Surrogate-model predictions

compound; method; remark; result
tetragonal Ti5Te4 (110)/orthorhombic V3B4 (001) interface; ML-predicted r2SCAN+rVV10; -; work per unit area to separate the interface into two free surfaces 2.36 J/m2
body-centered tetragonal In (001)/hexagonal Zr5Si3 (10-10) interface; ML-predicted r2SCAN+rVV10; -; work per unit area to separate the interface into two free surfaces 2.7 J/m2
L12 ThRh3 (110)/tetragonal BaWO4 (001) interface; ML-predicted r2SCAN+rVV10; this method failed a lab check: work of separation; work per unit area to separate the interface into two free surfaces 1.01 J/m2
L12 NbIr3 (111)/cubic YMg (111) interface; ML-predicted r2SCAN+rVV10; -; work per unit area to separate the interface into two free surfaces 3.65 J/m2
monoclinic Pt5Se4 (001)/fcc Au (110) interface; ML-predicted r2SCAN+rVV10; -; work per unit area to separate the interface into two free surfaces 1.44 J/m2
PbF2 (110) (fluorite type) with an AgMg (110) overlayer; ML-predicted r2SCAN+rVV10; this method failed a lab check: a work of adhesion's change between two substrates; reversible work per unit area to separate the interface into two free surfaces 0.81 J/m2
bcc Nb (100)/trigonal SrGeTeO6 (11-20) interface; ML-predicted r2SCAN+rVV10; this method failed a lab check: work of separation; work per unit area to separate the interface into two free surfaces 3.87 J/m2
F-43m ZnSe(110) on Fm-3m K2SnCl6(110); ML-predicted r2SCAN+rVV10; -; work per unit area to separate the interface into two free surfaces 0.2 J/m2